# Surrogate-model predictions for possibly hypothetical materials

ML-r2SCAN with hybrid band edges predicts that a Dy0.8Zn0.2O1.4/4H-SiC gate stack (remark: a learned potential made the glass; this method failed a lab check; 4f levels left out) has an electron barrier from 4H-SiC into Dy0.8Zn0.2O1.4 of -0.46 eV.